Estimates for ideal, clean interfaces

Task: estimate the ML-estimated r2SCAN+rVV10 result for Cmcm KCuO2(110) on Pbcm TlF(001).
Answer: work of separation 0.42 J/m²

Task: estimate the ML-estimated r2SCAN+rVV10 result for the fcc Al(100)/cubic Mo3Ga(110) interface.
Answer: work of separation 4.53 J/m²